Within ML-HSE06 + spin-orbit coupling, ZnSe/In0.8125Al0.0625Ga0.125P on a (110) GaAs substrate (remark: this method failed a lab check) is found to have an electron barrier from the first layer into the second of -0.09 eV.